Crystal & Functional & Electron barrier [eV] \\
\hline
Ti(0001) deposited on ZrSiO4(100) & ML-r2SCAN+rVV10 with HSE06 band edges & 1.63 \\
Ti(0001) deposited on YAlO3(010) & ML-r2SCAN+rVV10 with HSE06 band edges & 3.14 \\
Ag(111) deposited on ScPO4(100) & ML-r2SCAN+rVV10 with HSE06 band edges & 1.95 \\
TiN(001) deposited on AlF3(01−12) & ML-r2SCAN+rVV10 with HSE06 band edges & 1.53 \\